Sc₃FeC₄ contact to germanium(001) by ML-r²SCAN with HSE06 band edges (remark: this method failed a lab check) → barrier height ΦBn 0.35 eV
dinickel boride contact to β-Ga₂O₃(010) by ML-r²SCAN with HSE06 band edges (remark: this method failed a lab check) → barrier height ΦBn 0.61 eV